Estimates for ideal, clean interfaces

According to ML-r2SCAN+rVV10, I4/mmm TaNi2(001) on Fddd TiSi2(010) has a separation work of 4.2 J/m².
According to ML-r2SCAN+rVV10, the Ir(001)/Ti2N(110) interface (remark: this method has passed no lab check, and failed one on pairs that react) has an ideal work of separation (W_sep) of 5.18 J/m².
At the ML-r2SCAN+rVV10 level, BaO2(001) on a t-HfO2(100) substrate shows a separation work of 0.77 J/m².
According to ML-r2SCAN+rVV10, LaPd3(111) on a Ta2N(0001) substrate has a separation work of 3.86 J/m².